Estimated by a model fitted to DFT

Crystal; System; Method; Result
wurtzite gallium nitride; Mo_{Ga}-La_{Ga} complex; ML-estimated HSE; binding energy Eb for EF at the VBM (positive if bound) 0.04 eV
monoclinic gallium(III) oxide; Ni_{i}-Mg_{Ga} complex; ML-predicted HSE; binding energy Eb for Mg_{Ga}^× + Ni_{i}^•• → (Mg_{Ga}–Ni_{i})^•• (positive if bound) 0.52 eV
m-hafnia; N_{i}-Y_{Hf} complex; surrogate HSE; binding energy Eb for Y_{Hf}′ + N_{i}^•• → (Y_{Hf}–N_{i})^• (positive if bound) 0.77 eV
diamond cubic silicon; Li_{i}-H_{i} complex; estimated HSE; binding energy Eb for H_{i}^• + Li_{i}^• → (H_{i}–Li_{i})^•• (positive if bound) -0.31 eV